Zr2SnNi (I-4m2)
functional: ML-r2SCAN
minimum unscreened ħω_p over polarizations: 2.77 eV

Ir2La5Zn5 (C2/m)
functional: ML-r2SCAN
minimum unscreened ħω_p over polarizations: 2.49 eV

AgCa3In (Cmcm)
functional: ML-r2SCAN
minimum unscreened ħω_p over polarizations: 3.56 eV

CaGaNiY2 (P4/mmm)
functional: ML-r2SCAN
minimum unscreened ħω_p over polarizations: 2.60 eV

Al4Ga2Ir5Pt2Zr (P-3m1)
functional: ML-r2SCAN
minimum unscreened ħω_p over polarizations: 3.49 eV

Au7GaSr2 (P-4m2)
functional: ML-r2SCAN
minimum unscreened ħω_p over polarizations: 4.01 eV

Li5Gd6In7Au3 (C2/m)
functional: ML-r2SCAN
minimum unscreened ħω_p over polarizations: 1.85 eV

ordered CuIn0.5Ga0.5 (Pmmn)
functional: ML-r2SCAN
minimum unscreened ħω_p over polarizations: 6.40 eV

HoIn13RhRu2Sc10 (P4/mmm)
functional: ML-r2SCAN
minimum unscreened ħω_p over polarizations: 2.08 eV

Al3C3V (P6_3/mmc)
functional: ML-r2SCAN
minimum unscreened ħω_p over polarizations: 0.57 eV

Sb5Si6Zn4 (Immm)
functional: ML-r2SCAN
minimum unscreened ħω_p over polarizations: 1.24 eV

La2Au5Al3 (Ibam)
functional: ML-r2SCAN
minimum unscreened ħω_p over polarizations: 2.78 eV

SrZnC (Cmcm)
functional: ML-r2SCAN+rVV10
minimum unscreened ħω_p over polarizations: 1.83 eV

InLi2Mg2Pd6Pt5 (C2/m)
functional: ML-r2SCAN
minimum unscreened ħω_p over polarizations: 3.49 eV

Ge3NiSr (I4mm)
functional: ML-r2SCAN
minimum unscreened ħω_p over polarizations: 4.16 eV

Ca3Ga9Pd2 (Immm)
functional: ML-r2SCAN
minimum unscreened ħω_p over polarizations: 3.33 eV

CePt3Sc12Sn14W4 (P1)
functional: ML-r2SCAN
minimum unscreened ħω_p over polarizations: 1.33 eV

DyNiSi2 (Cmcm)
functional: ML-r2SCAN
minimum unscreened ħω_p over polarizations: 3.89 eV

GeRh2Y3 (P4/mmm)
functional: ML-r2SCAN
minimum unscreened ħω_p over polarizations: 3.62 eV

CuTa3W2 (P4/mmm)
functional: ML-r2SCAN
minimum unscreened ħω_p over polarizations: 4.22 eV

InTi2 (P-3m1)
functional: ML-r2SCAN
minimum unscreened ħω_p over polarizations: 2.08 eV

In6Zn2Zr (P-3m1)
functional: ML-r2SCAN
minimum unscreened ħω_p over polarizations: 4.37 eV

Ag5Al4 (C2/m)
functional: ML-r2SCAN
minimum unscreened ħω_p over polarizations: 5.89 eV

AlAuC2Nb4 (C2)
functional: ML-r2SCAN
minimum unscreened ħω_p over polarizations: 2.13 eV

Ba5Ag2Zn (I4/mcm)
functional: ML-r2SCAN
minimum unscreened ħω_p over polarizations: 1.65 eV

Be4N2Rh (Cmcm)
functional: ML-r2SCAN
minimum unscreened ħω_p over polarizations: 1.59 eV

C2Ni9Zr (P4/mmm)
functional: ML-r2SCAN
minimum unscreened ħω_p over polarizations: 2.02 eV

Au3CoSn4Sr2 (P-4m2)
functional: ML-r2SCAN
minimum unscreened ħω_p over polarizations: 2.50 eV

Au9Mg3Mo4Ti2V12 (R-3m)
functional: ML-r2SCAN
minimum unscreened ħω_p over polarizations: 1.58 eV

CdSe16Si7Te8Y32 (P31m)
functional: ML-r2SCAN+rVV10
minimum unscreened ħω_p over polarizations: 1.65 eV

PdThZr2 (Cmcm)
functional: ML-r2SCAN
minimum unscreened ħω_p over polarizations: 2.77 eV

Fe2Ni9W (P4/mmm)
functional: ML-r2SCAN
minimum unscreened ħω_p over polarizations: 1.62 eV